Learned estimates of DFT results for known or invented materials.

Sr2CaSc3Ga3O12 (P21) was studied in ML-DFT-r2SCAN, where its B0 equals 135 GPa.
The (114) surface of Sn7SiO16 (Immm) was studied in ML-DFT-r2SCAN, where its surface energy γ equals 1.34 J/m2.
Within ML-r2SCAN+rVV10 with HSE06 band edges, an As_Mg center in As2MgO4 (P21/c) (remark: further charges may be stable) is found to have a donor level (1+/0) above Ev of 3.05 eV.
Within ML-r2SCAN+rVV10, amorphous Zn0.73In0.15Sn0.06Ga0.06O1.165 (remark: a learned potential made the glass) is found to have a Young's modulus of 99 GPa.
a TaNi3/Si(111) stack, with Pt segregated at the interface was studied in ML-r2SCAN with HSE06 band edges (remark: this method failed a lab check), where its φBn equals 0.66 eV.
amorphous Fe0.71Hf0.18Co0.11 was studied in ML-DFT-r2SCAN (remark: a learned potential made the glass), where its density equals 9.68 g/cc.
R-3m MgCN2(01-12) on I4/mmm SrO2(001) was studied in ML-r2SCAN+rVV10 with HSE06 band edges, where its hole barrier from MgCN2 into SrO2 equals 0.30 eV.
Within ML-DFT-r2SCAN, crystalline Hf3WC4 on amorphous HfO2 (remark: a learned potential made the glass; this method failed a lab check) is found to have an effective work function of the metal on the dielectric of 3.96 eV.
Within ML-r2SCAN+rVV10 with HSE06 band edges, the cubic BAs(111)B/hexagonal BeO(10-10) heterointerface is found to have a hole barrier from BAs into BeO of 4.72 eV.
Within ML-DFT-r2SCAN, a V_Mn× center in Lu3Mg2Mn4 (P63/mmc) (μ_Mn at the Mn-rich limit) is found to have a formation energy E_f of 1.20 eV.
Within ML-r2SCAN+rVV10 with HSE06 band edges, the Ruddlesden-Popper Ba2ZrS4(001)/chalcopyrite MgGeAs2(001) heterointerface is found to have a hole barrier from Ba2ZrS4 into MgGeAs2 of -1.57 eV.
Co(0001)/LaScO3(001) was studied in ML-r2SCAN+rVV10 with HSE06 band edges, where its φBn equals 2.25 eV.
Within ML-r2SCAN+U, NaCa2WF8 (Cmmm) is found to have a hole mass of 20.3 m₀.
Within ML-r2SCAN+rVV10, AlAs3Mn3 (P3m1) is found to have a B0 of 62 GPa.
Within ML-DD-RSH-CAM, an As_S center in GaS (gallium(II) sulfide) (P-6m2) (remark: further charges may be stable) is found to have an acceptor level (0/1−) above Ev of 0.78 eV.
Within ML-r2SCAN+rVV10, H24Mn3N22O10Sn16 (P-1) is found to have a me* of 0.78 m₀.
Pnma PtGe(001) on P63mc CdS(0001)A was studied in ML-r2SCAN+rVV10 with HSE06 band edges (remark: this method failed a lab check), where its φBn equals 0.45 eV.
amorphous Hf72Lu16La12 oxynitride with 18% N was studied in ML-r2SCAN+rVV10 (remark: a learned potential made the glass), where its density equals 9.18 g/cc.
Cu3Ge5K2O14 (P-1) was studied in ML-r2SCAN+U, where its shear modulus of elasticity equals 29.9 GPa.
The (100) surface of As4Re5 (I4/m) was studied in ML-DFT-r2SCAN, where its work function Φ equals 4.77 eV.
O9Sr3V2Zr (C2) was studied in ML-r2SCAN+U, where its hole mass equals 4.3 m₀.
Within ML-DFT-r2SCAN, a dilute Ag impurity in fcc gold is found to have a dissolution energy from the elemental solute of -0.20 eV.
Within an ML model of a learned potential, amorphous silicon scandium aluminum oxynitride (Sc/(Si+Sc+Al) = 0.29, Al/(Si+Sc+Al) = 0.22, N/(N+O) = 0.21) is found to have a density of 2.95 g/cc.
Within ML-DFT-r2SCAN, Mg5Ni2Y (Immm) is found to have a shear modulus of elasticity of 25.0 GPa.